Machine-learning estimates for materials that may not exist (not calculations)

C₄H₆N₁₀ (P2₁/c, #14) was studied in ML-r2SCAN+rVV10, where its G equals 8 GPa.